However they are worded, all statements below give machine-learned estimates of the named method's results, not calculations or measurements. Some random noise has been added.

For a layer of Co(0001) on a substrate of Sn-terminated SrSnO3(010) (orthorhombic perovskite structure) with 9.2 atoms/nm² of fluorine sandwiched between them (remark: not checked against measurements), the work of adhesion (energy per area to part the interface into relaxed surfaces, leaving the impurity where the energy is lower) at the ML-estimated DFT-r2SCAN level of theory is 0.71 J/m^2.
If ML-estimated DFT-r2SCAN is used for Ag(001) in contact with Si-terminated V3Si(111) (A15 structure) across an interface containing carbon at a dose of 3.5e14 cm^-2 (remark: not checked against measurements), the resulting interfacial work of separation is about 1.5 J/m^2.
In the case of Cr(110) on TiN(110) (rock salt structure) with carbon at 0.33 monolayer coverage trapped beneath the film (remark: not checked against measurements), the work of separation from ML-estimated DFT-r2SCAN is 3.0 J/m^2.
What does ML-estimated DFT-r2SCAN give for the relaxed work of separation (cost per unit area of detaching the film, with the impurity on the more favourable face) of the Mo(110)/ZrN(110) (rock salt structure) interface after the addition of a sheet density of 1.2e15 chlorine atoms per cm² (remark: not checked against measurements)? 2.01 J/m^2.
Q: What is the ML-estimated r2SCAN+rVV10 relaxed work of separation for a film of Co(0001) on SrO-terminated SrTiO3(001) (cubic perovskite structure) with an amount of titanium equivalent to 0.20 ML at the interface (remark: this method failed a lab check: a work of adhesion's change between two substrates)? A: 1.9 J/m^2.
If you need the relaxed separation energy per unit area for the Ni(001)/In2O3(110) (bixbyite structure) stack with fluorine at an areal density of 2.8 nm^-2 between the layers (remark: this method failed a lab check: a work of adhesion's change between two substrates), ML-estimated r2SCAN+rVV10 gives about 1.8 J/m^2.
The short answer is that the ML-estimated r2SCAN+rVV10 relaxed separation work for a film of CuZn(110) on ZrN(001) (rock salt structure) with manganese at 6.4 atoms per nm² at the interface (remark: this method has passed no lab check, and failed one on pairs that react) is 3.4 J/m^2.
Next is TiN(001) in contact with NaCl(001) (rock salt structure) across an interface containing chlorine at 0.17 monolayer coverage (remark: this method failed a lab check: a work of adhesion's change between two substrates), where ML-estimated r2SCAN+rVV10 puts the relaxed separation work (lower of the values for leaving the impurity on the film or on the substrate) at 0.54 J/m^2.
The table lists the ML-estimated DFT-r2SCAN separation energy per unit area (after relaxation, impurity kept on the side that minimizes the energy) for Ag(111) on TaN(001) (rock salt structure) with oxygen at a coverage of 0.44 ML between them (remark: not checked against measurements) as 0.6 J/m^2.
Our ML-estimated r2SCAN+rVV10 estimate of the work of separation (relaxed, with the impurity staying on whichever surface gives the lower energy) for Sb(0001) on S-terminated Ti2SC(0001) (211 MAX structure) with fluorine at a coverage of 1.86 ML between them (remark: this method has passed no lab check, and failed one on pairs that react) is 0.6 J/m^2.
In the ML-estimated DFT-r2SCAN description of CuZn(110) in contact with Zr-terminated Zr2SnC(0001) (211 MAX structure) across an interface containing 8.2 nitrogen atoms per square nanometre (remark: not checked against measurements), the relaxed work of adhesion is about 1.78 J/m^2.
Property: impurity-modified work of separation; system: the Ga(010)-on-NiSi2(110) (fluorite structure) interface carrying 5.9e14 sulfur atoms per square centimetre (remark: this method has passed no lab check, and failed one on pairs that react); ML-estimated r2SCAN+rVV10 value: about 1.0 J/m^2.
